{"compound": "dinickel orthosilicate", "space_group": "No. 70", "method": "ML-DFT-HSE06", "electronic permittivity": 3.61}
{"compound": "K3NpO2F5", "space_group": "No. 88", "method": "ML-DFT-HSE06", "electronic permittivity": 2.21}
{"compound": "C8H15N3S", "space_group": "No. 2", "method": "ML-DFT-r2SCAN", "electronic permittivity by r2SCAN": 2.80}
{"compound": "Hg2VO4", "space_group": "No. 14", "method": "ML-r²SCAN+U and HSE06", "electronic permittivity": 4.95}
{"compound": "LaMn3V4O12", "space_group": "No. 204", "method": "ML-DFT-HSE06", "electronic permittivity": 6.73}
{"compound": "SrLa2Se4", "space_group": "No. 122", "method": "ML-DFT-HSE06", "electronic permittivity": 7.13}
{"compound": "Ba3Sc4Rh2O12", "space_group": "No. 169", "method": "ML-PBE0", "electronic permittivity": 4.31}
{"compound": "CaCoSeSO6", "space_group": "No. 2", "method": "ML-r²SCAN+U and HSE06", "electronic permittivity": 2.97}
{"compound": "Sr10Zr2Mn7H6O30", "space_group": "P-1", "method": "ML-r²SCAN+U and HSE06", "electronic permittivity": 4.39}
{"compound": "Na2Ni(H2P2O7)2·2H2O", "space_group": "P-1", "method": "ML-DFT-r2SCAN", "electronic permittivity": 2.40}
{"compound": "LiCd2NdMg2S6", "space_group": "C2/m", "method": "ML-DFT-r2SCAN", "electronic permittivity by r2SCAN": 5.96}
{"compound": "La2PdSiO6", "space_group": "No. 14", "method": "ML-r²SCAN and HSE06", "electronic permittivity": 4.54}
{"compound": "Sr2CoZrO6", "space_group": "No. 225", "method": "ML-DFT-HSE06", "electronic permittivity": 5.48}
{"compound": "Cs2GdAuO4", "space_group": "No. 6", "method": "ML-DFT-HSE06", "electronic permittivity": 3.75}
{"compound": "Mg2In2Se5", "space_group": "No. 4", "method": "ML-r²SCANh", "electronic permittivity": 5.29}
{"compound": "CaNd2Ta2N6", "space_group": "I4/mmm", "method": "ML-r²SCANh", "electronic permittivity": 8.3}